| formula | space group | method | result |
|---|---|---|---|
| orthorhombic FeSe₂(010) deposited on hexagonal RuS₂(0001) | - | ML-r2SCAN+rVV10 with HSE06 band edges | valence offset (film less substrate) 0.3 eV |
| BaSr₃Pb₈Br₈O₈ | C2/m, #12 | ML-G0W0 with spin-orbit coupling | estimated band gap 3.6 eV |